# Neural-network predictions for known or invented materials

Compound, Symmetry, Method, Hole mass [mₑ]
Cs3Ca2CdF9, "P-3m1, No. 164", ML-r2SCAN, 8.1